Surrogate-model predictions

Formula & Functional & Remark & Ideal work of separation [J/m²] \\
\hline
YPt2 (110) (Fd-3m) on Cs2Se3 (010) (Cmc2_1) & surrogate r2SCAN+rVV10 & this method failed a lab check: work of separation & 1 \\
ScB2 (10-11) (P6/mmm) on BaSnO3 (100) (Pm-3m) & surrogate r2SCAN+rVV10 & this method failed a lab check: work of separation & 2.6 \\
Ru (0001)/Ga2O3 (010) (β-gallia structure) interface & surrogate r2SCAN+rVV10 & this method failed a lab check: a work of adhesion's change between two substrates & 2.3 \\
ThTe (110) (Pm-3m) on Bi2In4S9 (001) (P2_1/m) & surrogate r2SCAN+rVV10 & this method failed a lab check: work of separation & 1.8 \\
Tb (10-11) (P6_3/mmc) on TiH2 (101) (I4/mmm) & surrogate r2SCAN+rVV10 & - & 2.2 \\
Sc (0001)/Sr-terminated SrZrO3 (101) (orthorhombic perovskite structure) interface & surrogate r2SCAN+rVV10 & this method failed a lab check: a work of adhesion's change between two substrates & 1.5 \\
CuAl2 (101) (I4/mcm) on YMg (100) (Pm-3m) & surrogate r2SCAN+rVV10 & - & 2.6 \\
Pbam Ca2SnO4(010) on Fm-3m Li2O(111) & surrogate r2SCAN+rVV10 & - & 1.6 \\
P6/mmm MgB2(10-10) on P63/mmc WS2(0001) & surrogate r2SCAN+rVV10 & this method failed a lab check: work of separation & 0.8 \\
P-3m1 Ta2C(01-11) on F-43m InP(110) & surrogate r2SCAN+rVV10 & this method failed a lab check: work of separation & 1.9 \\
NbC (100) (Fm-3m) on Li (110) (Im-3m) & surrogate r2SCAN+rVV10 & - & 1.8 \\
Ce (111)/Mo2N (101) (anti-anatase structure) interface & surrogate r2SCAN+rVV10 & this method has passed no lab check, and failed one on pairs that react & 3.7 \\
P63/mmc Mg(10-10) on P63/mmc Ti3AlC2(0001) & surrogate r2SCAN+rVV10 & - & 2.8 \\
Pd3Sn (110) (Pm-3m) on Pt (110) (Fm-3m) & surrogate r2SCAN+rVV10 & - & 4.4 \\
ZrIr3 (100) (Pm-3m) on Y2Si2O7 (110) (C2/m) & surrogate r2SCAN+rVV10 & this method failed a lab check: work of separation & 1.6 \\
YAlO3 (100) (Pnma) on Gd3NbO7 (100) (Cmcm) & surrogate r2SCAN+rVV10 & - & 2 \\